Estimates, from a fitted model

For each compound: ML-estimated static dielectric constant ε(0); ML-estimated shear modulus [gigapascals]; ML-estimated linear thermal expansion coefficient [10⁻⁶/K]; ML-estimated thermal conductivity [W/(m K)]; ML-estimated bulk modulus [gigapascals]
ordered Ca0.75Ba0.25O = 17.1 62 13.6 4.42 99
orthorhombic La2MnO5 (Pnma) = 22.5 59 9.3 2.71 132
NaAgWO4 = 8.6 18 17.5 1.13 60
Mn0.8Mg1.2V2O7 = 10.2 44 7.7 2.83 94
ZnGaBr3Cl2 = 5.3 7.5 23.8 0.88 12.8
TmNbO4 = 18.2 68 8.6 2.90 177
As8Se0.15S7.95 = 12.5 7.4 31.7 1.56 11.0
Nd2MnMgO6 = 19.8 80 10.0 2.93 160